Cd2ZnTe2Se (space group Cmc21), N on Te's site by ML-HSE06 (remark: further charges may be stable) -> acceptor ionization energy (0/-) 0.04 eV
yttrium niobate (space group No. 13), niobium vacancy (V_Nb) by ML-HSE06 (remark: further charges may be stable) -> acceptor ionization energy (0/-) 2.15 eV
GaPON2 (space group No. 4), oxygen vacancy (V_O) by ML-HSE06 (remark: further charges may be stable) -> acceptor ionization energy (0/-) 4.59 eV
InGa7N8 (space group Cm), Mg on In's site by ML-r2SCAN with HSE06 band edges (remark: further charges may be stable) -> acceptor ionization energy (0/-) 0.27 eV